Estimates, from a fitted model

Columns: ML-estimated thermal conductivity k [W/m·K]; ML-estimated hardness [gigapascals]; ML-estimated formation enthalpy [eV per atom]; ML-estimated shear modulus G [GPa]; ML-estimated average atomic volume [Å³ per atom]
Li$_3$S$_4$Ta: 2.26 1.81 -1.34 11.7 21.0
Nd3Al5O12: 8.3 15.1 -3.62 102 11.36
La$_2$S$_7$Ti$_2$: 0.69 2.62 -1.94 33.7 21.3
Ag$_3$I$_{13}$Rb$_6$Sn$_2$: 0.244 0.62 -1.03 6.6 40.6
As$_8$B$_2$Ge$_3$Mg$_3$: 6.2 6.5 -0.24 33.7 21.3
CoP$_{0.75}$Ru$_{2.25}$: 8.6 8.4 -0.29 103 12.66
CdCl$_2$STb: 0.94 1.47 -1.92 16.6 24.8
NaGdTi2O6: 1.95 8.0 -3.29 93 11.46